To the reader: each result here is what a machine-learned model estimates the named functional would give, not a calculation or measurement. Some random noise has been added.

In this work, the film-substrate work of separation (including relaxation, with the impurity remaining on the surface where it is more stable) for Pd(001) in contact with SrMoO3(110) (cubic perovskite type) across an interface containing 6.8 atoms/nm² of chlorine (remark: not checked against measurements) at the ML-r2SCAN level is 0.3 J m⁻².
Entry for Bi(0001) on MgB-terminated MgB2(10-14) (aluminium diboride type) with 5.8e14 fluorine atoms per square centimetre between them (remark: not checked against measurements): ML-r2SCAN work of adhesion (energy per area to part the interface into relaxed surfaces, leaving the impurity where the energy is lower) = 0.0 J m⁻².
The ML-r2SCAN result for the relaxed work of separation (impurity left on the energetically preferred surface) of Pt(111) bonded to GeO2(101) (rutile structure) with 0.15 ML of phosphorus in between (remark: not checked against measurements) is 0.42 J m⁻².
If ML-r2SCAN+rVV10 is used for the W(110)/Pd2Si(0001) (Fe2P type) stack with aluminum impurities at 6.9e14 cm⁻² between the layers (remark: this method has passed no lab check, and failed one on pairs that react), the resulting relaxed interfacial work of separation is 4.24 J m⁻².
We consider Au(111) bonded to Ta3N5(011) (pseudobrookite type) with a sheet density of 8.0e14 hydrogen atoms per cm² in between (remark: not checked against measurements), for which the ML-r2SCAN work of separation after relaxation is about 0.08 J m⁻².
The ML-r2SCAN+rVV10 result for the relaxed work of separation (impurity left on the energetically preferred surface) of the Ag(111)-on-HfO2(001) (baddeleyite structure) interface carrying manganese at an areal density of 3.2 nm^-2 (remark: this method failed a lab check: a work of adhesion's change between two substrates) is 1.22 J m⁻².
For a layer of Bi(0001) on a substrate of MgB-terminated MgB2(10-14) (aluminium diboride type) with 1.33 ML of boron sandwiched between them (remark: this method has passed no lab check, and failed one on pairs that react), we find the ML-r2SCAN+rVV10 relaxed adhesion energy (work per area to split the interface, minimized over which surface keeps the impurity) to be about 0.52 J m⁻².
For an overlayer of Ni(111) on KTaO3(110) (cubic perovskite type) with 0.17 ML of hydrogen at the buried interface (remark: this method failed a lab check: a work of adhesion's change between two substrates), ML-r2SCAN+rVV10 gives the relaxed interfacial work of separation as 0.79 J m⁻².
With the ML-r2SCAN+rVV10 functional, the film-substrate work of separation (including relaxation, with the impurity remaining on the surface where it is more stable) for NiAl(110) bonded to WB(112) (α-MoB type) with an amount of sulfur equivalent to 3/4 ML in between (remark: this method has passed no lab check, and failed one on pairs that react) works out to 2.1 J m⁻².
Density functional theory with ML-r2SCAN puts the relaxed work of separation for Au(001) on HfGeO4(001) (scheelite type) with boron at 0.69 monolayer coverage trapped beneath the film (remark: not checked against measurements) at 0.8 J m⁻².
Method: ML-r2SCAN+rVV10; property: relaxed film-substrate work of separation; structure: Pt(111) deposited over 3.6e14 atoms/cm² of fluorine on B-terminated TiB2(0001) (aluminium diboride type) (remark: this method has passed no lab check, and failed one on pairs that react); value: about 1.9 J m⁻².
